Estimates for ideal, clean interfaces

## fcc Cu(100) on top of hexagonal BaAg<sub>5</sub>(10-10)
surrogate r2SCAN+rVV10 results
work of separation W<sub>sep</sub>: 2.35 J/m2